Co$_3$FeTa [Cmcm] was studied in ML-r2SCAN, where its stiffness matrix element C$_{11}$ equals 328 GPa.